Estimated by a model fitted to DFT

ML-hybrid DFT (HSE06) gives a H–W defect pair (H_i–W_Hf) in ferroelectric orthorhombic HfO2 a binding energy (positive if they attract) (between neutral defects) of 1.81 eV.

estimated hybrid DFT (HSE06) gives a vacancy–Nb defect pair (V_Ga–Nb_In) in GaInO4Zn [P2/m, no. 10] (long-range-ordered alloy) a binding energy (positive if they attract) (Nb_In(+2) + v_Ga(-2) → Nb_In–v_Ga(0)) of 1.74 eV.

surrogate hybrid DFT (HSE06) gives a Cr–Si defect pair (Cr_i–Si_Zn) in OZn a binding energy (positive if they attract) (Si_Zn(+2) + Cr_i(+1) → Si_Zn–Cr_i(+3)) of -0.95 eV.

surrogate hybrid DFT (HSE06) predicts that a Co–Au defect pair (Co_i–Au_C) in 4H-CSi [P63mc, no. 186] has a binding energy (positive if they attract) (Au_C(-2) + Co_i(+1) → Au_C–Co_i(-1)) of 2.08 eV.

ML-estimated hybrid DFT (HSE06) gives a Sn–As defect pair (Sn_In–As_In) in InP a binding energy (positive if they attract) (Fermi level at the conduction band's bottom) of 0.14 eV.

estimated hybrid DFT (HSE06) predicts that Sb on Ge's site next to interstitial Cu in diamond-cubic Ge [Fd-3m] has a binding energy (positive if they attract) (Sb_Ge(+1) + Cu_i(+1) → Sb_Ge–Cu_i(+2)) of -0.32 eV.

ML-predicted hybrid DFT (HSE06) gives P on Si's site next to Pd on Si's site in diamond cubic Si [Fd-3m] a binding energy (positive if they attract) (P_Si(+1) + Pd_Si(-1) + e⁻ → P_Si–Pd_Si(-1)) of 0.98 eV.

ML-predicted hybrid DFT (HSE06) predicts that a Sn–S defect pair (Sn_Ge–S_Si) in zincblende Si0.5Ge0.5 (long-range-ordered alloy) has a binding energy (positive if they attract) (S_Si(+2) + Sn_Ge(0) → S_Si–Sn_Ge(+2)) of 0.23 eV.

ML-hybrid DFT (HSE06) predicts that a Be–S defect pair (Be_i–S_N) in GaN has a binding energy (positive if they attract) (S_N(+1) + Be_i(+2) + 2 e⁻ → S_N–Be_i(+1)) of -0.38 eV.

estimated hybrid DFT (HSE06) predicts that a Ge–Be defect pair (Ge_Ga–Be_Ga) in AsGa has a binding energy (positive if they attract) (Fermi level at the valence band's top) of 0.27 eV.

surrogate hybrid DFT (HSE06) predicts that a complex of a Cu-on-B substitution and a Be interstitial in h-BN has a binding energy (positive if they attract) (Cu_B(-2) + Be_i(0) → Cu_B–Be_i(-2)) of 1.74 eV.

estimated hybrid DFT (HSE06) gives an Y–Be defect pair (Y_Al–Be_Al) in α-Al2O3 a binding energy (positive if they attract) (Be_Al(-1) + Y_Al(0) → Be_Al–Y_Al(-1)) of 0.27 eV.

ML-predicted hybrid DFT (HSE06) predicts that a Mn–Cl defect pair (Mn_i–Cl_Sb) in GaSb has a binding energy (positive if they attract) (Fermi level at the conduction band's bottom) of 0.8 eV.

ML-predicted hybrid DFT (HSE06) predicts that a Ti-vacancy complex (V_C–Ti_C) in C [Fd-3m, no. 227] has a binding energy (positive if they attract) (Ti_C(0) + v_C(+1) → Ti_C–v_C(+1)) of 6.93 eV.

ML-estimated hybrid DFT (HSE06) predicts that a Li–Sc defect pair (Li_i–Sc_Ti) in rutile (O2Ti) has a binding energy (positive if they attract) (between neutral defects) of 3.11 eV.

ML-hybrid DFT (HSE06) gives a F–La defect pair (F_i–La_Hf) in HfO4Si [I41/amd, no. 141] a binding energy (positive if they attract) (La_Hf(-1) + F_i(0) → La_Hf–F_i(-1)) of 0.61 eV.

ML-predicted hybrid DFT (HSE06) gives Ca on Ga's site next to La on Ga's site in beta-Ga2O3 [C2/m] a binding energy (positive if they attract) (Fermi level at the conduction band's bottom) of 0.04 eV.

ML-estimated hybrid DFT (HSE06) gives F on O's site next to Nb on In's site in bixbyite In2O3 [Ia-3] a binding energy (positive if they attract) (Fermi level at the conduction band's bottom) of -0.78 eV.

estimated hybrid DFT (HSE06) predicts that an O–vacancy defect pair (O_i–V_W) in 2H-S2W has a binding energy (positive if they attract) (Fermi level at the valence band's top) of 1.35 eV.

ML-predicted hybrid DFT (HSE06) gives a N–Al defect pair (N_i–Al_Zr) in monoclinic O2Zr [P21/c, no. 14] a binding energy (positive if they attract) (Al_Zr(+1) + N_i(+3) → Al_Zr–N_i(+4)) of 2.26 eV.